Rough figures, taken from calculations and perturbed at random

We ran approximate HSE06 on niobium substituting for hafnium complexed with an interstitial nitrogen atom (Nb_Hf–Nᵢ) in monoclinic HfO₂ (P2₁/c) (remark: Nb_Hf–N_i can rearrange into a lower defect) and found that its transition level above valence band (+3/+2) is 1.08 eV.
When S on N's site next to a vacancy of N in wurtzite AlN (P63mc) is calculated with approximate HSE06, the transition level above valence band (+2/+1) is 3.37 eV.
When beryllium substituting for silicon complexed with magnesium substituting for silicon (Be_Si–Mg_Si) in 4H-SiC is calculated with approximate HSE06, the transition level above valence band (0/-1) is 0.66 eV.
We ran approximate HSE06 on Al on C's site next to S on C's site in C (Fd-3m) and found that its transition level above valence band (+1/0) is 3.81 eV.
When nitrogen substituting for oxygen complexed with silicon substituting for aluminum (N_O–Si_Al) in theta-Al₂O₃ is calculated with approximate HSE06, the transition level above valence band (+2/+1) is 0.7 eV.
When carbon substituting for silicon complexed with an interstitial oxygen atom (C_Si–Oᵢ) in β-Si₃N₄ is calculated with approximate HSE06 (remark: C_Si–O_i(+2) can rearrange into a lower defect; C_Si–O_i(0) can rearrange into a lower defect; C_Si–O_i can rearrange into a lower defect; the host may rearrange around C_Si–O_i(+2)), the transition level above valence band (+2/0) is 0.06 eV.
We ran approximate HSE06 on niobium substituting for zirconium complexed with an interstitial hydrogen atom (Nb_Zr–Hᵢ) in m-ZrO₂ and found that its transition level above valence band (-1/-2) is 4.68 eV.
When interstitial F next to interstitial H in diamond cubic Si (Fd-3m) is calculated with approximate HSE06 (remark: at or just beyond a band edge in HSE06), the transition level above valence band (+2/0) is 0.07 eV.